Y2MoIr4Al3 (space group P-4m2) by ML-DFT-r2SCAN => imaginary part of the interband dielectric function at 3 eV 16.1
CeRu4Ga4 (space group I41/acd) by ML-DFT-r2SCAN => imaginary part of the interband dielectric function at 3 eV 16.1
Sr2InGe3Pt10 (space group R-3m) by ML-DFT-r2SCAN => imaginary part of the interband dielectric function at 3 eV 11.7
Sr2Ca6Mg (space group C2/m) by ML-DFT-r2SCAN => imaginary part of the interband dielectric function at 3 eV 2.19
Te4ZrIr5 (space group P4/mmm) by ML-DFT-r2SCAN => imaginary part of the interband dielectric function at 3 eV 15.9
CaSrAgGa (space group P-3m1) by ML-DFT-r2SCAN => imaginary part of the interband dielectric function at 3 eV 3.46
LaIr5As2 (space group Immm) by ML-DFT-r2SCAN => imaginary part of the interband dielectric function at 3 eV 16.8
Mg4Au2In (space group R-3m) by ML-DFT-r2SCAN => imaginary part of the interband dielectric function at 3 eV 6.42
ScYB24 (space group R-3m) by ML-DFT-r2SCAN => imaginary part of the interband dielectric function at 3 eV 8.5
Pd14GeNb (space group P4/mmm) by ML-DFT-r2SCAN => imaginary part of the interband dielectric function at 3 eV 13.9
La2NiRh4As3 (space group P-4m2) by ML-DFT-r2SCAN => imaginary part of the interband dielectric function at 3 eV 12.4
La2Ir5Ni5 (space group Pmmm) by ML-DFT-r2SCAN => imaginary part of the interband dielectric function at 3 eV 15.0
Sr2ZnIn6Ga3Rh2 (space group Cmcm) by ML-r2SCAN+rVV10 => imaginary part of the interband dielectric function at 3 eV 13.6
Cu5Pt (space group C2/m) by ML-DFT-r2SCAN => imaginary part of the interband dielectric function at 3 eV 9.2
Zr2Ni3Zn (space group R-3m) by ML-DFT-r2SCAN => imaginary part of the interband dielectric function at 3 eV 14.4
Sc3Zr2Au3 (space group Immm) by ML-DFT-r2SCAN => imaginary part of the interband dielectric function at 3 eV 9.5
ZnInGa4Au2 (space group Cm) by ML-DFT-r2SCAN => imaginary part of the interband dielectric function at 3 eV 12.8
Pd4IrMn2Zn (space group R-3m) by ML-DFT-r2SCAN => imaginary part of the interband dielectric function at 3 eV 13.7
Li3Ca2Hf10Au9 (space group Immm) by ML-DFT-r2SCAN => imaginary part of the interband dielectric function at 3 eV 10.6
Mg2In3Sn2 (space group P-1) by ML-DFT-r2SCAN => imaginary part of the interband dielectric function at 3 eV 7.29
Ba3Rh2 (space group R-3) by ML-DFT-r2SCAN => imaginary part of the interband dielectric function at 3 eV 12.5
Ca2SnBa4Pd3 (space group P-4m2) by ML-DFT-r2SCAN => imaginary part of the interband dielectric function at 3 eV 8.5
SrIn6Sc2 (space group C2/m) by ML-DFT-r2SCAN => imaginary part of the interband dielectric function at 3 eV 14.4
Ba4Mg8Nb2AlGa9 (space group Cmmm) by ML-DFT-r2SCAN => imaginary part of the interband dielectric function at 3 eV 13.8
V4PtIn2 (space group I4mm) by ML-DFT-r2SCAN => imaginary part of the interband dielectric function at 3 eV 21.9
Mg2TiPd3 (space group Cmmm) by ML-DFT-r2SCAN => imaginary part of the interband dielectric function at 3 eV 11.8
Sc5Ag4Ir (space group R-3) by ML-DFT-r2SCAN => imaginary part of the interband dielectric function at 3 eV 7.9
HfTaCo4 (space group F-43m) by ML-DFT-r2SCAN => imaginary part of the interband dielectric function at 3 eV 19.7
Sr2IrCuAl (space group Imm2) by ML-DFT-r2SCAN => imaginary part of the interband dielectric function at 3 eV 8.7
Zr4AlC2Sb (space group P-6m2) by ML-DFT-r2SCAN => imaginary part of the interband dielectric function at 3 eV 11.2
LuRe2 (space group P63/mmc) by ML-DFT-r2SCAN => imaginary part of the interband dielectric function at 3 eV 16.5
LaAu3Al (space group Cmme) by ML-DFT-r2SCAN => imaginary part of the interband dielectric function at 3 eV 7.36